Machine-learning estimates, not calculations

estimated r2SCAN+rVV10 gives Tm(0001) [P6₃/mmc] with a V₃B₄(110) [Immm] overlayer a work of separation W_sep of 3.87 J m-2.
estimated r2SCAN+rVV10 gives TiAl(110) [P4/mmm] with a ScAl₃(100) [Pm3̄m] overlayer a work of separation W_sep of 3.94 J m-2.
estimated r2SCAN+rVV10 predicts that P42/mnm MgH2(100) on P-3m1 Ag2BaS2(0001) has a work of separation W_sep of 0.59 J m-2.
estimated r2SCAN+rVV10 predicts that Ag₂SO₄(011) [Fddd] with a Sc₅Si₃(101̄0) [P6₃/mcm] overlayer (remark: this method failed a lab check: work of separation) has a work of separation W_sep of 2.78 J m-2.
estimated r2SCAN+rVV10 predicts that SrZn₂As₂(0001) [P3̄m1] with a PbS(111) [Fm3̄m] overlayer has a work of separation W_sep of 0.63 J m-2.
estimated r2SCAN+rVV10 predicts that RbNdS₂(101̄4) [R3̄m] with a TiSi(110) [Pnma] overlayer (remark: this method failed a lab check: work of separation) has a work of separation W_sep of 0.75 J m-2.
estimated r2SCAN+rVV10 gives NbIr(100) [P4/mmm] with a LaCd(111) [Pm3̄m] overlayer a work of separation W_sep of 3.53 J m-2.
estimated r2SCAN+rVV10 predicts that MnTiO₃(0001) [R3̄] with a TbHg(111) [Pm3̄m] overlayer (remark: this method failed a lab check: work of separation) has a work of separation W_sep of 2.73 J m-2.
estimated r2SCAN+rVV10 predicts that VIr₃(111) [Pm3̄m] with an AlTi₄N₃(0001) [P6₃/mmc] overlayer has a work of separation W_sep of 5.8 J m-2.
estimated r2SCAN+rVV10 predicts that AlInAs₂(100) [P4̄m2] [zincblende (110)] with a Ti₈C₅(011̄5) [R3̄m] overlayer (remark: this method failed a lab check: work of separation) has a work of separation W_sep of 1.89 J m-2.
estimated r2SCAN+rVV10 predicts that Cmcm HfTe5(010) on C2/m Ni3Sn4(20-1) has a work of separation W_sep of 0.79 J m-2.
estimated r2SCAN+rVV10 gives Nb₃S₄(112̄0) [P6₃/m] with a Hf₂Ge(101) [I4/mcm] overlayer a work of separation W_sep of 1.85 J m-2.
estimated r2SCAN+rVV10 gives Cmcm SnSe(111) on R-3m CuRhO2(01-12) a work of separation W_sep of 1.38 J m-2.
estimated r2SCAN+rVV10 predicts that NdPt₂(110) [Fd3̄m] with a LuMg(110) [Pm3̄m] overlayer has a work of separation W_sep of 3.45 J m-2.
estimated r2SCAN+rVV10 predicts that Ir(110) [Fm3̄m] with a MoN(101̄0) [P6₃mc] overlayer has a work of separation W_sep of 4.65 J m-2.
estimated r2SCAN+rVV10 gives WS₂(0001) [P6₃/mmc] with a PdCoO₂(011̄2) [R3̄m] overlayer (remark: this method failed a lab check: work of separation) a work of separation W_sep of 0.55 J m-2.
estimated r2SCAN+rVV10 gives In(101) [I4/mmm] with a Hf₂Te(100) [C2/m] overlayer a work of separation W_sep of 1.45 J m-2.
estimated r2SCAN+rVV10 predicts that ZrSiO₄(100) [I4₁/amd] with a NiSb(0001) [P6₃/mmc] overlayer (remark: this method failed a lab check: work of separation) has a work of separation W_sep of 1.23 J m-2.
estimated r2SCAN+rVV10 gives CaHBr(001) [P4/nmm] with a ZnS(100) [F4̄3m] overlayer a work of separation W_sep of 0.38 J m-2.
estimated r2SCAN+rVV10 predicts that W₅Si₃(110) [I4/mcm] with a LiTl(110) [Pm3̄m] overlayer has a work of separation W_sep of 2.18 J m-2.
estimated r2SCAN+rVV10 gives BiVO₄(110) [C2/c] with a SnS₂(0001) [P3̄m1] overlayer a work of separation W_sep of 0.25 J m-2.
estimated r2SCAN+rVV10 predicts that Ir₂Si(001) [Pnma] with an InTe(110) [Fm3̄m] overlayer has a work of separation W_sep of 2 J m-2.
estimated r2SCAN+rVV10 predicts that P4/nmm SrTiN2(001) on R-3m NaYS2(10-14) has a work of separation W_sep of 1.41 J m-2.
estimated r2SCAN+rVV10 predicts that ZnCl₂(110) [Pna2₁] with a KErS₂(101̄1) [R3̄m] overlayer has a work of separation W_sep of 0.68 J m-2.
estimated r2SCAN+rVV10 gives Bi₂O₃(010) [P2₁/c] with a Ru₂B₃(101̄2) [P6₃/mmc] overlayer (remark: this method failed a lab check: work of separation) a work of separation W_sep of 1.46 J m-2.
estimated r2SCAN+rVV10 gives LaAlO₃(110) [Pm3̄m] with a GaSb(110) [F4̄3m] overlayer a work of separation W_sep of 0.58 J m-2.
estimated r2SCAN+rVV10 gives Pt3Sn(111) on TaN(10−11) (ε-TaN structure) (remark: this method has passed no lab check, and failed one on pairs that react) a work of separation W_sep of 3.05 J m-2.
estimated r2SCAN+rVV10 gives Cmc21 SrBi2Ta2O9(100) on I41/a SrMoO4(001) a work of separation W_sep of 1.19 J m-2.
estimated r2SCAN+rVV10 predicts that P4/mmm MnPt(101) on P63/mmc Ti3Al(10-10) has a work of separation W_sep of 4.23 J m-2.
estimated r2SCAN+rVV10 predicts that the Fe(110)/MoSi₂(101) (molybdenum disilicide type) interface (remark: this method has passed no lab check, and failed one on pairs that react) has a work of separation W_sep of 4.13 J m-2.
estimated r2SCAN+rVV10 predicts that TiSi₂(010) [Cmcm] with a ScGe(001) [Cmcm] overlayer has a work of separation W_sep of 2.37 J m-2.
estimated r2SCAN+rVV10 predicts that YSi₂(001) [I4₁/amd] with a MoC(112̄0) [P6̄m2] overlayer has a work of separation W_sep of 3.48 J m-2.